Estimates, from a fitted model

# ML-estimated volume per atom [Å³]; ML-estimated melting point T_m [kelvins]; ML-estimated formation enthalpy per atom [eV/atom]; ML-estimated total thermal conductivity [W/(m K)]
K2Mn3P4O12 13.11 1281 -2.49 2.3
Y$_{2}$SbS 25.2 2208 -1.79 16
Bi$_{0.05}$Sb$_{0.95}$SeI 31.4 719 -0.28 0.75
HfF$_{6}$ 14.45 498 -3.06 2.5
Br$_{5}$CdRb$_{3}$ 36.6 812 -1.76 0.65
LuGe$_{2}$Ni$_{10}$ 12.18 1528 -0.36 13
Li2MgTeO12 12.12 708 -0.95 2.1
Ag$_{2}$H$_{12}$C$_{3}$O$_{3}$Br$_{2}$N$_{6}$ 11.45 480 -0.44 0.75
CrSCl$_{0.9}$O$_{0.1}$ 19.77 1107 -1.17 4.5
Sr$_{2}$Re$_{6}$S$_{11}$ 19.91 1510 -0.91 2.5
Rb$_{2}$NaAuCl$_{6}$ 28.0 678 -1.48 0.74
La$_{0.9}$Sc$_{0.1}$AsO$_{4}$ 13.39 1712 -2.70 3.8
SPt$_{1.8}$Se$_{0.2}$ (Immm, orthorhombic) 16.89 1403 -0.26 14
KH$_{12}$C$_{4}$O$_{2}$Se$_{2}$I$_{3}$ 15.85 450 -0.37 1.1
Cs$_{3}$Ta$_{2}$AsSe$_{11}$ (Cc, monoclinic) 31.2 945 -0.84 0.50
K$_{3}$Er$_{2}$P$_{3}$O$_{12}$ 14.01 1633 -3.09 2.0